a-Si<sub>0.94</sub>Al<sub>0.04</sub>Y<sub>0.02</sub>O<sub>1.97</sub> by ML-DFT (r2SCAN) (remark: a learned potential made the glass) => formation energy -2.9 eV/atom
Al2O3–MgO–La2O3 glass (31.5 mol% Al2O3, 60.1 mol% MgO, 8.4 mol% La2O3) by ML-DFT (r2SCAN) (remark: a learned potential made the glass) => formation energy -3.1 eV/atom
amorphous Te48Ti40Y12 oxide by ML-DFT (r2SCAN) (remark: a learned potential made the glass) => formation energy -2.2 eV/atom
amorphous Si86La10Y4 oxynitride with 40% N by ML-DFT (r2SCAN) (remark: a learned potential made the glass) => formation energy -2.2 eV/atom
amorphous As63La28Ti9 oxide by ML-DFT (r2SCAN) (remark: a learned potential made the glass) => formation energy -2.5 eV/atom
a-Si<sub>0.17</sub>As<sub>0.25</sub>Te<sub>0.42</sub>S<sub>0.16</sub> by ML-r²SCAN+D3 (remark: a learned potential made the glass) => formation energy -0.1 eV/atom
a-Si<sub>0.69</sub>Al<sub>0.18</sub>Y<sub>0.13</sub>O<sub>1.85</sub> by ML-DFT (r2SCAN) (remark: a learned potential made the glass) => formation energy -3.1 eV/atom
amorphous tellurium yttrium tantalum titanium oxynitride (Y/(Te+Y+Ta+Ti) = 0.32, Ta/(Te+Y+Ta+Ti) = 0.17, Ti/(Te+Y+Ta+Ti) = 0.04, N/(N+O) = 0.36) by ML-DFT (r2SCAN) (remark: a learned potential made the glass) => formation energy -1.9 eV/atom
amorphous silicon aluminum strontium oxynitride (Al/(Si+Al+Sr) = 0.42, Sr/(Si+Al+Sr) = 0.12, N/(N+O) = 0.3) by ML-DFT (r2SCAN) (remark: a learned potential made the glass) => formation energy -2.5 eV/atom
amorphous silicon lanthanum oxynitride (La/(Si+La) = 0.31, N/(N+O) = 0.17) by ML-DFT (r2SCAN) (remark: a learned potential made the glass) => formation energy -2.8 eV/atom
a-Ga<sub>0.25</sub>Si<sub>0.06</sub>Sb<sub>0.05</sub>Te<sub>0.64</sub> by ML-r²SCAN+D3 (remark: a learned potential made the glass) => formation energy -0.2 eV/atom
amorphous La57Si29Sr14 oxynitride with 18% N by ML-DFT (r2SCAN) (remark: a learned potential made the glass) => formation energy -3.0 eV/atom
a-Ge<sub>0.18</sub>Se<sub>0.67</sub>S<sub>0.15</sub> by ML-r²SCAN+D3 (remark: a learned potential made the glass) => formation energy -0.1 eV/atom
SiO2–Ga2O3–La2O3 glass (90.7 mol% SiO2, 4.9 mol% Ga2O3, 4.4 mol% La2O3) by ML-DFT (r2SCAN) (remark: a learned potential made the glass) => formation energy -2.9 eV/atom
a-Si<sub>0.1</sub>As<sub>0.38</sub>Se<sub>0.52</sub> by ML-r²SCAN+D3 (remark: a learned potential made the glass) => formation energy -0.1 eV/atom
amorphous Sb79Sc21 oxide by ML-DFT (r2SCAN) (remark: a learned potential made the glass) => formation energy -2.1 eV/atom